Estimates, from a fitted model

For each compound: ML-estimated energy gap [eV]; ML-estimated Debye temperature θ_D [kelvin]; ML-estimated bulk modulus B [GPa]; ML-estimated highest phonon frequency [wavenumbers]
Zr0.5Nb1.5N3.03O0.12 | 1.44 592 264 817
Mn2SSe | 2.92 229 52 296
Na0.96K0.04InOSe | 2.57 241 46.8 526
Zr0.22Ti0.78S3 (P2_1/m) | 1.15 323 46.2 559
Sn6Zn3La4Na6S24 | 2.61 240 34.6 390
AgScSrTe3 | 1.09 188 41.3 198
GaFeNd2O6 | 2.32 475 183 681
Li3Gd0.5La0.5Br6 | 4.92 191 25.8 261
In0.9Ga0.1As | 0.48 248 60 237
Ge0.24Ba0.76Te | 1.75 169 31.0 148
La0.94Ce0.06P3O9 | 7.85 408 67 1271
BeSb2Si | 1.17 335 66 510
SrTi0.15Sn0.85O3 (Pnma) | 4.08 515 162 787
K2Si4Cu5O14 | 2.80 426 65 1031
Cs2PdBr4 (cesium tetrabromopalladate) | 1.95 110 10.6 240
AlHg2CuTe4 | 0.73 168 43.7 311
O0.9As0.1 | 3.65 223 10.7 1403
Ti0.71Ge0.29O2 | 3.15 712 210 851
Na2Te2.25Se0.75MoO12 | 3.25 329 50 948
BiFe2NaO5 | 1.79 373 102 681
Si0.51Sn0.49 (Fd-3m) | 0.83 338 66 386
TaCa3NaO6 | 4.73 463 101 766
NaSn0.94Ge0.06Sb | 0.46 190 26.2 203
In6ZnTe10 | 1.14 170 28.8 190
Zn0.87Cu0.13Te | 1.73 219 46.3 194
ZnNa2S2 | 3.56 309 34.9 330
EuRbCl3 | 3.05 181 22.7 219
Zn0.7608Hg0.1902Cu0.0141S | 2.35 281 71 349
Al1.02In1.96Ga0.9792Li0.0408P4 | 2.20 369 78 428
SbNiOSe | 0.87 225 59 507
Sn2NaCo3O6 | 1.63 351 89 661
Na0.34Cu0.66In5S8 | 1.72 250 59 369